Task: estimate the ML-DFT-r2SCAN result for the (10-10) surface of Au2B2Mg [P63/mmc].
Answer: work function 4.4 eV

Q: What does ML-r²SCAN with HSE06's shift give for a-Al-B-O (cation ratio Al:B = 78:22) (remark: a learned potential made the glass; this method failed a lab check)?
A: The predicted Tauc gap is 6.0 eV.